Values estimated by a neural network for known or invented materials

| formula | space group | case | theory | formation energy [eV] |
|---|---|---|---|---|
| NbInO4 | No. 141 | v_O^{×} defect, under oxygen-rich conditions | ML-r²SCAN+rVV10 | 4.87 |
| Zn2MgSe3 | No. 9 | v_Mg^{×} defect, under magnesium-rich conditions | ML-r²SCAN+rVV10 | 5.25 |
| ZnNi8Si2 | No. 12 | v_Zn^{×} defect, under zinc-rich conditions | ML-DFT (r2SCAN) | 1.83 |
| Pt3SrBa5 | No. 10 | v_Ba^{×} defect, under barium-rich conditions | ML-DFT (r2SCAN) | 1.74 |
| Sc2Te2Se | No. 194 | v_Se^{×} defect, under selenium-rich conditions | ML-DFT (r2SCAN) | 4.45 |
| SnPt | No. 194 | v_Pt^{×} defect, under platinum-rich conditions | ML-DFT-PBEsol | 1.45 |
| Ti4C | Pmn21 | neutral Ti vacancy, Ti-rich | ML-DFT (r2SCAN) | 3.19 |
| NiTa4Ge | No. 97 | v_Ta^{×} defect, under tantalum-rich conditions | ML-DFT (r2SCAN) | 3.03 |
| La2Y3Te11Au8 | C2/m | neutral Au vacancy, Au-rich | ML-DFT (r2SCAN) | 0.19 |
| GaCu3Te4 | No. 160 | v_Cu^{×} defect, under copper-rich conditions | ML-DFT (r2SCAN) | 0.59 |
| Pu2ScTlS6 | No. 162 | v_Tl^{×} defect, under thallium-rich conditions | ML-DFT (r2SCAN) | 1.68 |
| HoPd3S4 | Pm-3n | neutral Ho vacancy, Ho-rich | ML-DFT (r2SCAN) | 5.62 |
| Cu2Rb4Se | No. 122 | v_Cu^{×} defect, under copper-rich conditions | ML-r²SCAN+rVV10 | -0.19 |
| Mg11Zn2O13 | No. 71 | v_O^{×} defect, under oxygen-rich conditions | ML-r²SCAN+U | 6.17 |
| CuIn3SbTe8As5 | No. 43 | v_Cu^{×} defect, under copper-rich conditions | ML-DFT (r2SCAN) | 0.40 |
| LaSbTe3 | No. 160 | v_Sb^{×} defect, under antimony-rich conditions | ML-r²SCAN+rVV10 | 1.21 |